NbZrOx glass (Nb:Zr = 69:31) was studied in ML-DFT (r2SCAN) (remark: a learned potential made the glass), where its static dielectric constant equals 23.1. Within an ML model of a learned potential, amorphous Al60Si26Sc14 oxide is found to have a density of 2.83 g/cm³. NbTaMnPt [Cmm2] was studied in ML-DFT (r2SCAN), where its plasma frequency equals 3.07 eV. Within ML-r²SCAN+rVV10, Sn₆BaAs₄Se₄ [Fmm2, no. 42] is found to have a predicted band gap of 0.12 eV. amorphous La0.8Ga0.2O1.29N0.14 on Si was studied in ML-r²SCAN with hybrid band edges (remark: a learned potential made the glass; this method failed a lab check), where its electron barrier equals 1.47 eV. crystalline Au₃Mo on Al₂O₃, with 4.5 O/nm² at the interface was studied in ML-DFT (r2SCAN) (remark: a learned potential made the glass; this method failed a lab check), where its effective work function equals 5.89 eV. Cs2ScGe2SbS7 [P-1] was studied in ML-DFT (r2SCAN), where its electron effective mass equals 1.09 electron masses. Within ML-r²SCAN+U, Ag₄Co₂V₃N₃O₁₉ [P1̄, no. 2] is found to have a bulk modulus of 65 GPa. a (101̄4)-oriented Zr₄CuN₃ surface [R3̄m, no. 166] was studied in ML-DFT (r2SCAN), where its surface energy equals 1.62 J/m². Within ML-DFT (PBEsol), the (112) surface of DyMn2Ge2 [I4/mmm] is found to have a surface energy of 1.59 J/m². Within ML-DFT (r2SCAN), Ga on P's site in InP [F-43m] (remark: further charges may be stable) is found to have a transition level above valence band (0/-1) of 0.68 eV. As₂SnF₈ [P1̄, no. 2] was studied in ML-hybrid DFT (HSE06), where its electronic permittivity equals 2.63. Within ML-r²SCAN with HSE06's shift, amorphous As46Sb15Te25Se14 (remark: a learned potential made the glass; this method failed a lab check) is found to have a predicted Tauc gap of 0.74 eV. Mo₃Ta₅ [C2/m, no. 12] was studied in ML-DFT (PBEsol), where its phonon-limited resistivity at 300 K equals 11.7 μΩ cm. Within ML-HSE06 + spin-orbit coupling, InP/In0.25Al0.75As0.8125Sb0.1875 on InP(001) (remark: this method failed a lab check) is found to have an electron barrier from the first layer into the second of 0.58 eV. An O interstitial (Oᵢ) in Ta₂Zn₂O₇ [C2/m, no. 12] was studied in ML-r²SCAN with HSE06 band edges (remark: further charges may be stable), where its transition level above valence band (+1/0) equals 1.16 eV. Within ML-r²SCAN+U, hexagonal perovskite Nb₆CoBa₈O₂₄ is found to have a formation energy of -3.19 eV per atom. a (100)-oriented rubidium bisulfide surface [P2₁/m, no. 11] (from the bulk band edges) was studied in ML-hybrid DFT (HSE06), where its ionization energy equals 5.08 eV. Mg2SiO4 [C222] was studied in ML-DFT (r2SCAN) (remark: without LO-TO splitting), where its highest zone-center phonon equals 927 cm⁻¹. Within ML-r²SCAN+rVV10, the (010) surface of Bi2ZnSnO6 [P21/c] is found to have a surface energy of 1.08 J/m². Within an ML model of a learned potential, Si-Al-O-N glass (cation ratio Si:Al = 75:25, N/(N+O) = 0.37) is found to have a density of 2.69 g/cm³. P incorporated on the C sublattice (P_C) in LiCa₂C₃H [P4/mbm, no. 127] (at the chemical potential limit most favorable to the defect) was studied in ML-r²SCAN with HSE06 band edges (remark: further charges may be stable), where its formation energy with Fermi level in mid gap equals 2.18 eV. Al-terminated LiAlO₂(101) (γ-LiAlO2 type) covered by Bi(0001) was studied in ML-r²SCAN+rVV10 with HSE06 band edges, where its electron barrier equals 3.04 eV. GaNdSr₂O₅ [P4̄, no. 81] was studied in ML-hybrid DFT (HSE06), where its electronic permittivity equals 3.59. Within ML-r²SCAN with HSE06 band edges, Nb₅Si₃ deposited on GaP(110) (remark: this method failed a lab check) is found to have an electron barrier of 1.12 eV. Within ML-DFT (r2SCAN), AlGaSc [Pnma, no. 62] is found to have a bulk modulus of 91 GPa. Within ML-DFT (r2SCAN), ordered Cs₀.₅Li₀.₅F [Cmcm, no. 63] is found to have an electronic permittivity by r2SCAN of 2.20. Within ML-DFT (r2SCAN), WGe₂ deposited on GaP(110) is found to have an interface energy of 1.20 J/m². Within ML-hybrid DFT (HSE06), Li2Hg3Ge3P4S4 [P-4] is found to have a formation energy of -0.39 eV per atom. Si-La-O-N glass (cation ratio Si:La = 97:3, N/(N+O) = 0.62) was studied in ML-r²SCAN with HSE06's shift (remark: a learned potential made the glass; this method failed a lab check), where its predicted Tauc gap equals 4.91 eV. a (0001)-oriented Mo₄MnCoNiB₇N₇SeS₇Br₃F₃ surface [P3̄, no. 147] was studied in ML-r²SCAN+rVV10, where its ionization energy equals 5.79 eV. Within ML-r²SCAN+rVV10, the (110) surface of ScOs2As [Fm-3m] is found to have a work function of 4.11 eV.